Learned estimates of DFT results for real and hypothetical materials (not simulated directly)

[ML-r2SCAN+rVV10] film of fcc Pt (100) on α-Li3N (10-10), coincidence cell 2 (remark: this method failed a lab check): work of separation = 2.24 J/m²
[ML-r2SCAN+rVV10] film of cubic TmAu (111) on orthorhombic Cu2CdGeS4 (110) (remark: this method failed a lab check): work of separation = 2.36 J/m²
[ML-r2SCAN+rVV10] film of c-BN (100) on cubic PbSe (100) (remark: this method failed a lab check): work of separation = 0.90 J/m²
[ML-r2SCAN+rVV10] film of hexagonal Cr2AlC (10-10) on defect chalcopyrite ZnIn2Se4 (100) (remark: this method failed a lab check): work of separation = 0.89 J/m²
[ML-r2SCAN+rVV10] film of trigonal La2O2S (0001) on tetragonal CdGeAs2 (110) (remark: this method failed a lab check): work of separation = 0.62 J/m²
[ML-r2SCAN+rVV10] I-4 Cu2ZnGeTe4(001) on R3m GeTe(11-20) (remark: this method failed a lab check): work of separation = 0.63 J/m²
[ML-r2SCAN+rVV10] film of cubic Ta3Al2C (110) on bcc W (110) (remark: this method failed a lab check): work of separation = 4.77 J/m²
[ML-r2SCAN+rVV10] film of cubic HfRu (100) on hexagonal Mg (0001) (remark: this method failed a lab check): work of separation = 3.09 J/m²
[ML-r2SCAN+rVV10] film of cubic SrTl (110) on monoclinic Zn3Mo2O9 (001) (remark: this method failed a lab check): work of separation = 1.58 J/m²
[ML-r2SCAN+rVV10] film of tetragonal TiGa3 (112) on tetragonal Cs2HgO2 (101) (remark: this method failed a lab check): work of separation = 0.59 J/m²
[ML-r2SCAN+rVV10] Pna21 MgSiN2(010) on Pm-3m ThTe(111) (remark: this method failed a lab check): work of separation = 2.21 J/m²
[ML-r2SCAN+rVV10] film of rhombohedral BaSnF6 (11-20) on tetragonal PbTiO3 (100) (remark: this method failed a lab check): work of separation = 0.72 J/m²
[ML-r2SCAN+rVV10] film of cubic Sr3SnO (100) on c-BN (110) (remark: this method failed a lab check): work of separation = 1.09 J/m²
[ML-r2SCAN+rVV10] Fm-3m NiO(100) on F-43m BeSe(110) (remark: this method failed a lab check): work of separation = 0.49 J/m²
[ML-r2SCAN+rVV10] film of tetragonal BaMoO4 (001) on trigonal TiTe2 (0001) (remark: this method failed a lab check): work of separation = 0.32 J/m²
[ML-r2SCAN+rVV10] film of rock-salt TbAs (100) on fluorite CaF2 (110) (remark: this method failed a lab check): work of separation = 0.74 J/m²
[ML-r2SCAN+rVV10] film of cubic Dy2O3 (110) on fcc Al (100) (remark: this method failed a lab check): work of separation = 1.36 J/m²
[ML-r2SCAN+rVV10] P-3m1 MgBr2(0001) on Pm-3n V3Si(100) (remark: this method failed a lab check): work of separation = 0.48 J/m²
[ML-r2SCAN+rVV10] Pm-3n Nb3Te(100) on P63mc CdS(11-20) (remark: this method failed a lab check): work of separation = 1.99 J/m²
[ML-r2SCAN+rVV10] film of D03 Fe3Si (110) on tetragonal AgInS2 (103) (remark: this method failed a lab check): work of separation = 2.04 J/m²
[ML-r2SCAN+rVV10] Pa-3 RuSe2(100) on Fm-3m KI(100) (remark: this method failed a lab check): work of separation = 0.44 J/m²
[ML-r2SCAN+rVV10] Fm-3m CaO(100) on P-6m2 WC(11-20) (remark: this method failed a lab check): work of separation = 1.56 J/m²
[ML-r2SCAN+rVV10] film of bcc K (110) on rhombohedral LaAlO3 (10-14), coincidence cell 2 (remark: this method failed a lab check): work of separation = 0.54 J/m²
[ML-r2SCAN+rVV10] P63/mmc BN(0001) on Ia-3 Sc2O3(110) (remark: this method failed a lab check): work of separation = 0.47 J/m²
[ML-r2SCAN+rVV10] film of cubic NiAl (110) on cubic SnTe (100), coincidence cell 3 (remark: this method failed a lab check): work of separation = 1.14 J/m²
[ML-r2SCAN+rVV10] film of tetragonal Pd4Se (001) on cubic Ir3Ge7 (110) (remark: this method failed a lab check): work of separation = 3.38 J/m²
[ML-r2SCAN+rVV10] film of cubic AgBr (100) on tetragonal CuInSe2 (110) (remark: this method failed a lab check): work of separation = 0.57 J/m²
[ML-r2SCAN+rVV10] Pca21 HfO2(110) on Pmn21 Cu2CdSiSe4(010) (remark: this method failed a lab check): work of separation = 0.75 J/m²
[ML-r2SCAN+rVV10] film of TaN (11-20) [P-6m2] on trigonal ZrSe2 (0001), coincidence cell 2 (remark: this method failed a lab check): work of separation = 1.37 J/m²
[ML-r2SCAN+rVV10] film of pyrochlore Bi2Ru2O7 (111) on cubic Rb2TeCl6 (100) (remark: this method failed a lab check): work of separation = 0.42 J/m²
[ML-r2SCAN+rVV10] film of orthorhombic AlInN2 (010) [wurtzite (10-10)] on rock-salt LiI (110), coincidence cell 3 (remark: this method failed a lab check): work of separation = 0.83 J/m²
[ML-r2SCAN+rVV10] film of tetragonal AgAlS2 (103) on zircon-type HfSiO4 (101) (remark: this method failed a lab check): work of separation = 1.30 J/m²